Compound; Symmetry; Functional; Δn (long-wavelength limit)
Rb2RuI4Br2; P-1; ML-r²SCAN+U+rVV10 shifted to the HSE06 gap; 0.219
SrBi2O4; P31m; ML-r²SCAN+U shifted to the HSE06 gap; 0.049